Estimates for ideal, clean interfaces

a hexagonal Sc$_{5}$Ge$_{3}$ (10-11)/rhombohedral KYS$_{2}$ (10-14) junction was studied in ML-r²SCAN+rVV10 (remark: this method failed a lab check: work of separation), where its ideal work of separation equals 1.11 J m-2. Fm-3m NdSe(100) on F-43m TaRuSb(110) was studied in ML-r²SCAN+rVV10 (remark: this method failed a lab check: work of separation), where its ideal work of separation equals 1.9 J m-2.